- Nb3CoTe8 in P2/m, no. 10: ML-r2SCAN+rVV10 μ_0M_s 0.013 T
- InVZr2 in Cmcm, no. 63: ML-r2SCAN N(EF) 0.581 per eV per atom